# Neural-network predictions (not first-principles results)

ML-DD-RSH-CAM predicts that Bi_Te in BeTe (space group P6₃mc, #186) (remark: further charges may be stable) has a (0/−1) charge transition level above the VBM of 0.7 eV.
ML-r2SCAN with HSE06 band edges gives Se_Zn in ordered ZnSe₀.₅S₀.₅ (space group Cm, #8) (remark: further charges may be stable) a (0/−1) charge transition level above the VBM of 1.9 eV.
ML-HSE06 gives Li on Sr's site in Sr(BF4)2 (space group C2/m) (remark: further charges may be stable) a (0/−1) charge transition level above the VBM of 1.4 eV.
ML-r2SCAN with HSE06 band edges predicts that V_Te in RhSiTe (space group Ima2, #46) (remark: further charges may be stable) has a (0/−1) charge transition level above the VBM of 0.5 eV.
ML-HSE06 predicts that V_O in Sn₅TiLu₁₄Ba₇O₄₀ (space group P2₁/c, #14) (remark: further charges may be stable) has a (0/−1) charge transition level above the VBM of 4.5 eV.
ML-r2SCAN+rVV10 with HSE06 band edges gives Li_Sc in InScS₃ (space group Cmc2₁, #36) (remark: further charges may be stable) a (0/−1) charge transition level above the VBM of 0.4 eV.
ML-DD-RSH-CAM predicts that N_O in ordered Mg₁.₅Zn₁.₅Be₂O₅ (space group P2₁, #4) (remark: further charges may be stable) has a (0/−1) charge transition level above the VBM of 3.9 eV.
ML-r2SCAN+rVV10 with HSE06 band edges gives Si on S's site in Al4(P2S6)3 (space group C2) (remark: further charges may be stable) a (0/−1) charge transition level above the VBM of 2.0 eV.
ML-r2SCAN with HSE06 band edges predicts that Cu_Ba in SnCu₂BaTe₄ (space group P3₁21, #152) (remark: further charges may be stable) has a (0/−1) charge transition level above the VBM of 0.0 eV.
ML-HSE06 predicts that Te_Al in ordered AgAlSe₀.₅Te₁.₅ (space group C2, #5) (remark: further charges may be stable) has a (0/−1) charge transition level above the VBM of 0.9 eV.
ML-DD-RSH-CAM predicts that Mg_Hf in HfP₂O₇ (space group P2₁2₁2₁, #19) (remark: further charges may be stable) has a (0/−1) charge transition level above the VBM of 2.9 eV.
ML-DD-RSH-CAM predicts that V_Sb in ordered Cs₀.₅Na₀.₅MgSb (space group P4mm, #99) (remark: further charges may be stable) has a (0/−1) charge transition level above the VBM of 1.8 eV.